Estimates, from a fitted model

# ML-estimated enthalpy of formation from the elements [eV/atom]; ML-estimated bulk modulus K [GPa]
NaYbBr4 is -2.0, 17.2
yttrium cobalt gallium oxide Y₂CoGaO₆ is -2.9, 191
lutetium manganese magnesium oxide Lu₂MnMgO₆ is -3.2, 181
Pm₂S₃ (promethium(III) sulfide) is -2.4, 84
Fe₇Pd₃ intermetallic (P6₃mc, No. 186) is -0.05, 145
Pt3S2 is -0.29, 163
Lu₂Se₃O₁₂ is -1.8, 54
Ni₅Al₂ intermetallic is -0.45, 169
AlNi₁₂F₂₁O₃ is -2.3, 123
PbS₂ (lead(IV) sulfide) is -0.36, 56
Ca5VAs5 is -1.1, 52
gadolinium titanium silicide GdTiSi₃ is -0.71, 112
Lu3Se is -1.0, 67
lanthanum gadolinium oxide LaGd₃O₆ is -3.8, 132
Cs2Sn2F7 is -2.7, 24.7
MnPd2 is -0.35, 142
Ta3S4 is -1.1, 112
K₂ZnI₄ (potassium tetraiodozincate) is -1.3, 10.8
Zr₃Ga₄ intermetallic is -0.67, 116
P₆CBrN₁₁ is -0.31, 61
ZnCrO₄ (zinc chromate) is -1.7, 77
Mg₂C (dimagnesium carbide) is -0.06, 98
AuPSe is -0.10, 42.5
Cs₄Na₂FeB₂O₇ is -2.1, 41.9